amorphous silicon boron sodium titanium oxide (Si$_{0.59}$B$_{0.21}$Na$_{0.16}$Ti$_{0.04}$O$_{1.655}$) by ML-r²SCAN (remark: a learned potential made the glass) → DC dielectric constant 4.73
a-SiTaON (24.1 at.% Si, 14.2 at.% Ta, 17.9 at.% O and 43.8 at.% N) by ML-r²SCAN (remark: a learned potential made the glass) → DC dielectric constant 12.8
a-Y-La-O (cation ratio Y:La = 57:43) by ML-r²SCAN (remark: a learned potential made the glass) → DC dielectric constant 21.6
amorphous S69Ti31 oxide by ML-r²SCAN (remark: a learned potential made the glass) → DC dielectric constant 10.6